compound; symmetry; case; functional; surface formation energy [J/m²]
Pr4Co3Bi8; P-4m2; (113) surface; ML-r2SCAN meta-GGA; 0.75